Surrogate-model predictions

Task: estimate the ML-estimated r2SCAN+rVV10 result for a film of TmNiSb (110) on MgO2H2 (0001).
Answer: interface separation energy 0.7 J/m²

Q: What does ML-estimated r2SCAN+rVV10 give for a film of Zr3Te (110) on PrMg (110)?
A: The interface separation energy is 2.31 J/m².

Q: What does ML-estimated r2SCAN+rVV10 give for V (110) bonded to WSi2 (001) (remark: this method has passed no lab check, and failed one on pairs that react)?
A: The work of interfacial separation per unit area is 4.81 J/m².

Q: What does ML-estimated r2SCAN+rVV10 give for a film of NiSb (10-10) on WC (10-11)?
A: The interface separation energy is 2.48 J/m².

Task: estimate the ML-estimated r2SCAN+rVV10 result for RuAl (110) bonded to ScPO4 (100) (remark: this method failed a lab check: a work of adhesion's change between two substrates).
Answer: work of interfacial separation per unit area 0.68 J/m²

Task: estimate the ML-estimated r2SCAN+rVV10 result for a film of Mo (110) on KMgF3 (100) (remark: this method failed a lab check: work of separation).
Answer: interface separation energy 0.56 J/m²

Task: estimate the ML-estimated r2SCAN+rVV10 result for a film of LaPb3 (110) on LaCu2 (10-11).
Answer: interface separation energy 1.62 J/m²

Q: What does ML-estimated r2SCAN+rVV10 give for P3121 BiPO4(10-10) on F-43m InSb(110)?
A: The interface separation energy is 0.4 J/m².

Q: What does ML-estimated r2SCAN+rVV10 give for a film of LaCuO2 (01-12) on RbTmS2 (10-14)?
A: The interface separation energy is 0.92 J/m².

Q: What does ML-estimated r2SCAN+rVV10 give for a film of cubic CdSe (110) on Na3PaF8 (110)?
A: The interface separation energy is 0.3 J/m².

Task: estimate the ML-estimated r2SCAN+rVV10 result for a film of YSi (001) on NbB2 (10-11).
Answer: interface separation energy 1.99 J/m²